Surrogate-model predictions

Q: What does ML-r²SCAN+rVV10 give for rock salt-type KBr(110) covered by K(110) (remark: this method failed a lab check: a work of adhesion's change between two substrates)?
A: The interface separation energy is 0.27 J m⁻².

Q: What does ML-r²SCAN+rVV10 give for FeB-type TiSi(001) covered by Cu(111) (remark: this method has passed no lab check, and failed one on pairs that react)?
A: The interface separation energy is 2.85 J m⁻².

Q: What does ML-r²SCAN+rVV10 give for P-62m TaN(10-10) on Pnma YAlO3(110) (remark: this method failed a lab check: work of separation)?
A: The work of separation per unit area is 2.77 J m⁻².

Q: What does ML-r²SCAN+rVV10 give for I-4 Zr3Te(110) on I41/amd Mg2NF(101) (remark: this method failed a lab check: work of separation)?
A: The work of separation per unit area is 2.15 J m⁻².

Q: What does ML-r²SCAN+rVV10 give for cubic Pd(111) grown on hexagonal WN(10-10)?
A: The work of separation per unit area is 2.42 J m⁻².

Q: What does ML-r²SCAN+rVV10 give for cubic SiC₂N₄(110) grown on orthorhombic Ca₃GeO(121)?
A: The work of separation per unit area is 1.31 J m⁻².

Task: estimate the ML-r²SCAN+rVV10 result for monoclinic MoO₂(010) grown on hexagonal NbSi₂(0001).
Answer: work of separation per unit area 2.15 J m⁻²

Task: estimate the ML-r²SCAN+rVV10 result for trigonal SiO₂(10-10) grown on rhombohedral NaRhO₂(0001).
Answer: work of separation per unit area 1.67 J m⁻²

Q: What does ML-r²SCAN+rVV10 give for Fd-3m C(100) on Fm-3m MgSe(100)?
A: The work of separation per unit area is 1.32 J m⁻².

Q: What does ML-r²SCAN+rVV10 give for R-3m RbTmS2(10-14) on P21 Te2O5(001)?
A: The work of separation per unit area is 0.65 J m⁻².

Task: estimate the ML-r²SCAN+rVV10 result for orthorhombic perovskite-type NaTaO₃(120) covered by Zr(0001) (remark: this method failed a lab check: a work of adhesion's change between two substrates).
Answer: interface separation energy 2.27 J m⁻²

Q: What does ML-r²SCAN+rVV10 give for hexagonal TiB₂(10-12) grown on tetragonal SrTiN₂(001) (remark: this method failed a lab check: work of separation)?
A: The work of separation per unit area is 1.52 J m⁻².